AsBa7Sb6Y2 (Fddd) by ML-HSEsol → estimated VBM–CBM gap 0.09 eV
Cs8Li5Ag3Te8 (Pm) by ML-HSE06+D3 → estimated VBM–CBM gap 2.14 eV
AsO4TlZn (P21) by ML-HSE06 → estimated VBM–CBM gap 4.67 eV
S2Sb2Te (R-3m) by ML-HSE06 → estimated VBM–CBM gap 1.06 eV
Sr13Sc7Si2Sn8Pt7 (R3m) by ML-HSE06 → estimated VBM–CBM gap 0.00 eV
Sr2Nb2O7 (strontium pyroniobate) (C2/m) by ML-HSE06 → estimated VBM–CBM gap 5.93 eV
Co2La2Mo3O18Te2 (P4/m) by ML-HSE06 → estimated VBM–CBM gap 3.47 eV
O4PtTi (Pnma) by ML-HSE06 → estimated VBM–CBM gap 2.58 eV
Ac2AgCu14S29Si7 (P-3m1) by ML-HSE06 → estimated VBM–CBM gap 0.00 eV
Na2NbO4Ta (Pmma) by ML-HSE06 with spin-orbit coupling → estimated VBM–CBM gap 2.24 eV
CuRu4SiV6 (P1) by ML-DD-r2SCANH with spin-orbit coupling → estimated VBM–CBM gap 0.47 eV
Cr3Se20Ta5 (Pm) by ML-HSE06 → estimated VBM–CBM gap 0.00 eV
KCuPO4 (potassium copper phosphate) (Pbca) by ML-HSE06 → estimated VBM–CBM gap 3.98 eV
SrSbAsS (R3m) by ML-HSE06 → estimated VBM–CBM gap 0.64 eV
BiBr4Li (P2/m) by ML-HSE06 → estimated VBM–CBM gap 3.17 eV
Rb3Gd(BO3)2 (P-3m1) by ML-HSE06 → estimated VBM–CBM gap 4.41 eV
B3HfO16SiTa3 (Cmcm) by ML-HSE06 → estimated VBM–CBM gap 4.73 eV
Ho6In2Nb2O18S3Sn3 (Cm) by ML-HSE06 (remark: 4f levels left out) → estimated VBM–CBM gap 1.86 eV
Be2N4TbV (I-42m) by ML-HSE06 (remark: 4f levels left out) → estimated VBM–CBM gap 2.93 eV
CaCs8S20Sr3 (Pmm2) by ML-HSE06 → estimated VBM–CBM gap 2.87 eV
Ca2HfO6Zr (Fm-3m) by ML-HSE06 → estimated VBM–CBM gap 5.12 eV
K3NaPu2Te6 (C2/m) by ML-HSE06 → estimated VBM–CBM gap 0.67 eV
H3InO3Y2 (Imm2) by an ML model of an optimally tuned hybrid with spin-orbit coupling → estimated VBM–CBM gap 4.21 eV
KLuMnS3 (Cmcm) by ML-HSE06 → estimated VBM–CBM gap 3.15 eV
AlCrSe3 (Cmc21) by ML-HSE06 → estimated VBM–CBM gap 1.55 eV
KAgPo (P4/nmm) by ML-HSE06 → estimated VBM–CBM gap 0.67 eV
Ge2MgSe6Tl (P2/m) by ML-HSE06 → estimated VBM–CBM gap 0.76 eV
K2TlPaF8 (I-4m2) by ML-G0W0 with spin-orbit coupling → estimated VBM–CBM gap 6.83 eV
Be2TeO (Fm-3) by ML-HSE06 → estimated VBM–CBM gap 2.33 eV
AsCeIr2La (P2/c) by ML-HSE06 → estimated VBM–CBM gap 0.00 eV
AgCaNaSi (Pmn21) by ML-DD-r2SCANH with spin-orbit coupling → estimated VBM–CBM gap 0.39 eV
Au2Na4STe2 (I-42m) by ML-HSE06 → estimated VBM–CBM gap 1.92 eV